Estimated by a model fitted to DFT

4H-SiC, silicon at a carbon site paired with a carbon vacancy by ML-HSE06 -> defect-pair binding energy for Si_C(0) + v_C(+2) → Si_C–v_C(+2) 0.81 eV